Surrogate-model predictions

Compound; Method; Remark; Work of separation W_sep [J m-2]
Pnma Ni2Ge(100) on Pnma K2SO4(001); ML-predicted r2SCAN+rVV10; this method failed a lab check: work of separation; 0.64
cubic Nb₃Ge(111) on top of cubic TmTl(100); ML-predicted r2SCAN+rVV10; -; 3.07